ML-r²SCAN predicts that B$_{31}$Co$_{23}$Fe$_{46}$ glass (remark: a learned potential made the glass; the modulus is about 15% above a fully relaxed glass's) has a Young's modulus of 205 GPa.
ML-r2SCAN+rVV10 with HSE06 band edges predicts that a F$_{Se}$ center in Cd$_4$Te$_3$Se [R3m, rhombohedral] (at the chemical potential limit most favorable to the defect) (remark: further charges may be stable) has a formation energy with Fermi level in mid gap of 1.1 eV.
ML-r2SCAN+rVV10 predicts that amorphous As$_{12}$B$_{18}$Te$_{70}$ (remark: a learned potential made the glass) has a formation energy of 0.1 eV/atom.
ML-r2SCAN with hybrid band edges gives a-YO$_{1.09}$N$_{0.27}$ in contact with InGaP$_2$ (remark: a learned potential made the glass; this method failed a lab check) an electron barrier of 1.2 eV.
ML-r²SCAN gives Fe$_{60}$Si$_{27}$Ti$_{13}$ glass (remark: a learned potential made the glass) a formation energy of -0.2 eV/atom.
ML-r2SCAN+rVV10 gives Mn$_{12}$H$_{13}$NO$_3$RuSi [P-1, triclinic] an electron effective mass of 2.0 electron masses.
ML-r²SCAN predicts that the N-terminated diamond(110)–Nb$_3$Pt interface has an interface energy of 4.9 J/m².
ML-r²SCAN predicts that BaAsSe2F [P21] has an electronic permittivity by r2SCAN of 5.5.
ML-r²SCAN gives BaP$_3$O$_9$ [C222$_1$, orthorhombic] a formation energy of -2.4 eV per atom.
ML-r2SCAN+rVV10 gives amorphous Al$_{0.54}$Hf$_{0.46}$O$_{1.73}$ (remark: a learned potential made the glass) a Young's modulus of 156 GPa.
ML-G0W0 with spin-orbit coupling predicts that LiLaZr$_2$N$_4$ (lithium lanthanum zirconium nitride) [P2$_1$/m, monoclinic] has an estimated band gap of 1.3 eV.
ML-r2SCAN+rVV10 predicts that Al$_{47}$Zr$_{53}$ glass (density 2.896 g/cm³) (remark: a learned potential made the glass) has a formation energy of -0.1 eV/atom.